According to ML-r2SCAN, Mg2BiO3F (Pnma) has an estimated gap slope with log volume of 1.33 eV.